Machine-learning estimates, not calculations

Compound & Space group & Case & Theory & Remark & Result \\
\hline
β-Ga2O3 & C2/m & single Ga interstitial directly beside the W_Ga substitutional defect & ML-predicted HSE06 & - & pair binding energy at total charge 0 1.05 eV \\
AlN & - & Hf substituting Al and migrating via a Al vacancy in charge state -2, wurtzite & estimated HSE06 & - & migration barrier 2.72 eV \\
cubic InP & F-43m & 1NN complex of the Na_In substitutional defect with Cl occupying one P site & estimated HSE06 & - & energy released by the reaction Cl_P(+2) + Na_In(-2) → Cl_P–Na_In(0) 1.95 eV \\
BN & F-43m & N monovacancy and Li at a site normally held by B side by side & ML-estimated HSE06 & shallow levels aren't counted & ε(+1/0) above the valence band maximum 1.31 eV \\
α-quartz SiO2 & P3221 & As on O's site next to a vacancy of Si & ML-predicted HSE06 & shallow levels aren't counted & +2/+1 charge-state transition energy above the VBM 1.72 eV \\
beta-Si3N4 & P63/m & O on the N sublattice next to a single Na interstitial & ML-estimated HSE06 & shallow levels aren't counted & CBM-referenced depth of ε(0/-2) 1.34 eV \\
In2O3 & Ia-3 & carbon migration by the vacancy mechanism, bixbyite, on O's site, paired with a vacancy of O, charge -2 & ML-predicted r2SCAN & - & energy barrier for diffusion (excluding formation) 2.62 eV \\
tungstenite (WS2) & P63/mmc & Li on W's site next to interstitial K & estimated HSE06 & - & binding energy at E_F = the conduction band's bottom 1.75 eV \\